Machine-learning estimates.

K16Ti15OsS40 [P1], (011) surface, from the bulk band edges by ML-r2SCAN+rVV10 => ionization potential 4.55 eV
CaV2N2 (calcium vanadium nitride) [R-3m], (10-11) facet by ML-r2SCAN meta-GGA => work function 2.72 eV
ScAg4/InAlP2 (110) Schottky contact by ML-r2SCAN meta-GGA => interface energy 0.23 J/m²
InAl3N4 [Cm], Mg on In's site by ML-HSE06 hybrid DFT (remark: further charges may be stable) => transition level above valence band (0/-1) 0.51 eV
amorphous Si61Ta32Y7 oxynitride with 6% N by ML-r2SCAN meta-GGA (remark: a learned potential made the glass) => formation energy -2.84 eV/atom
Al6Ba2O12Sr2Te [I-4], neutral V_Al defect, μ_Al at the Al-rich limit by ML-r2SCAN meta-GGA => defect formation energy 9.51 eV
PtInGa4 [P21/m] by ML-r2SCAN meta-GGA => energy of formation -0.25 eV per atom
SbTe3Zn2 (114) surface [I41/a] by ML-RPBE => adsorption energy of CH3 by RPBE 1.09 eV